Estimated by a model fitted to DFT

When KrF₂(101) [I4/mmm] covered by MgWO₄(010) [P2/c] is calculated with ML-estimated r2SCAN+rVV10, the work of separation is 0.39 J m⁻².

When P4/mmm FeNi(001) on Fm-3m K2O(111) is calculated with ML-estimated r2SCAN+rVV10 (remark: this method failed a lab check: work of separation), the work of separation is 0.48 J m⁻².

We ran ML-estimated r2SCAN+rVV10 on P4/mmm TiAl(001) on P6/mmm YSi2(11-20) and found that its work of separation is 3.27 J m⁻².

We ran ML-estimated r2SCAN+rVV10 on SrV₂O₆(001) [Pnma] covered by MoO₃(100) [Pnma] and found that its work of separation is 0.19 J m⁻².